Within ML-r²SCAN, the vanadium–europium anti-site defect pair in orthorhombic VEuNaO4 in Cmcm, #63 (charge: 0) is found to have an energy to exchange two nearby atoms of 3.89 eV.
Within ML-r²SCAN, Mn and Sc on each other's sites in Sc3MnC4 in Immm (charge: 0) is found to have an energy to exchange two nearby atoms of 1.80 eV.